Learned estimates of DFT results for possibly hypothetical materials (not simulated directly)

At the ML-r2SCAN meta-GGA level, the (121) surface of IrNi4 (space group I4/m) shows a CO adsorption energy (r2SCAN) of -2.2 eV.
According to an ML model of the study of adsorption in HSE06+D4 (starting from r2SCAN's structures), Lu2Hf2N3(20-1) surface (space group C2/m) has an energy of adsorption of OH from the D4-corrected HSE06 hybrid functional of -3.0 eV.
According to ML-RPBE, K2Sr2PuO6(11-2) surface (space group C2/m) has a ΔE_Cl (RPBE) of -0.6 eV.
At the ML-RPBE level, La3Pt3Sb4(110) surface (space group I-43d) shows a ΔE_N (RPBE) of 0.3 eV.
At the ML model of the study of adsorption in HSE06+D4 (starting from r2SCAN+rVV10's structures) level, Cu2Ir5GaAl2(110) surface (space group P4/mbm) shows an energy of adsorption of CO from the D4-corrected HSE06 hybrid functional of -2.5 eV.
At the ML model of the study of adsorption in HSE06 (starting from r2SCAN's structures) level, Sr6Ag5Sn(121) surface (space group Pmmn) shows an E_ads of CO (HSE06) of -0.8 eV.
According to an ML model of the study of adsorption in HSE06+D4 (starting from r2SCAN's structures), NbO2(100) surface (space group P42/mnm) has an energy of adsorption of OH from the D4-corrected HSE06 hybrid functional of -1.2 eV.
According to ML-r2SCAN meta-GGA, SrRuZn3(310) surface (space group Pm-3m) has an OH adsorption energy (r2SCAN) of -1.5 eV.
According to ML-RPBE, Ba3Sr2VCr3(0001) surface (space group R3m) has a ΔE_H (RPBE) of -0.5 eV.
At the ML-RPBE level, the (121) surface of LaRhO3 (space group Pnma) shows an E_ads of NH2 (RPBE) of -0.3 eV.
According to an ML model of the study of adsorption in HSE06 (starting from r2SCAN's structures), Ce(PO4)Cl(100) surface (space group C2/m) has a HSE06 ΔE_ads(S) of 1.1 eV.
According to ML-RPBE, NbNi2Ru(110) surface (space group P4/mmm) has an E_ads of OOH (RPBE) of 2.4 eV.
According to ML-RPBE, HfNi2Si3(114) surface (space group I4/mmm) has a ΔE_H (RPBE) of -0.7 eV.
According to ML-r2SCAN meta-GGA, Co2FeGe(100) surface (space group P4/m) has a r²SCAN adsorption energy of O of -0.4 eV.
According to ML-RPBE, La2InTe(010) surface (space group Cmcm) has a ΔE_H (RPBE) of -0.2 eV.
At the ML-r2SCAN meta-GGA level, the (112) surface of Cs8Sn3GeSb6P2 (space group Ibam) shows a r²SCAN adsorption energy of O of 0.0 eV.
At the ML-RPBE level, La2Rh5Si4(010) surface (space group Fmmm) shows a ΔE_N (RPBE) of -1.2 eV.
According to ML-RPBE, the (0001) surface of Ba3Mg2CuBi4Pd2 (space group P-3m1) has a ΔE_O (RPBE) of -0.3 eV.
At the ML-r2SCAN meta-GGA level, WRu2Os(201) surface (space group Cmcm) shows a r²SCAN adsorption energy of H of -0.8 eV.
According to an ML model of the study of adsorption in HSE06 (starting from r2SCAN's structures), the (11-20) surface of ScTiAlGaAs2N2 (space group R3m) has a HSE06 ΔE_ads(H) of -0.6 eV.
At the ML model of the study of adsorption in HSE06+D4 (starting from r2SCAN's structures) level, Hf3GaSi(131) surface (space group Cmmm) shows a H adsorption energy (HSE06+D4) of -1.4 eV.
At the ML model of the study of adsorption in HSE06+D4 (starting from r2SCAN's structures) level, MgTi6PdSe3(100) surface (space group Cmcm) shows an energy of adsorption of CO from the D4-corrected HSE06 hybrid functional of -2.7 eV.
According to ML-RPBE, Ca19Al22Sn2Pd12(103) surface (space group P4mm) has an E_ads of CO (RPBE) of -1.0 eV.
At the ML-r2SCAN meta-GGA level, EuInMoO5(100) surface (space group Fd-3m) shows a NH3 adsorption energy (r2SCAN) of -1.1 eV.
At the ML-RPBE level, the (11-1) surface of Sr2Rh2Pb (space group C2/c) shows a ΔE_N (RPBE) of -0.1 eV.
At the ML-r2SCAN meta-GGA level, C6H8N2NiO4S(010) surface (space group Cmcm) shows a r²SCAN adsorption energy of H of 0.5 eV.
At the ML-r2SCAN meta-GGA level, the (01-12) surface of Ca3NiPd2Pt6 (space group R-3m) shows a r²SCAN adsorption energy of O of -0.4 eV.
At the ML-RPBE level, InAs(10-10) surface (space group P63mc) shows a ΔE_H (RPBE) of 0.5 eV.
According to ML-r2SCAN meta-GGA, Ba4ZrAs4(111) surface (space group P21/c) has a r²SCAN adsorption energy of S of -1.7 eV.
At the ML model of the study of adsorption in HSE06+D4 (starting from r2SCAN's structures) level, ErPdSb2(001) surface (space group P4/nmm) shows an energy of adsorption of OH from the D4-corrected HSE06 hybrid functional of -1.2 eV.
At the ML-RPBE level, the (101) surface of La6In5Bi (space group Immm) shows an E_ads of NH (RPBE) of -1.0 eV.
According to an ML model of the study of adsorption in HSE06+D4 (starting from r2SCAN's structures), InFe2Co3Cu2N3(212) surface (space group Pmmm) has a H adsorption energy (HSE06+D4) of -0.6 eV.